Machine-learning estimates for known or invented materials.

## amorphous Al71P12B11Si6 oxide
ML-r2SCAN+rVV10 results
remark: a learned potential made the glass
formation energy E_f: -3.01 eV/atom

## a-Ge₀.₃₉P₀.₃₉Se₀.₂₂
ML-r2SCAN+rVV10 results
remark: a learned potential made the glass
formation energy E_f: 0.03 eV/atom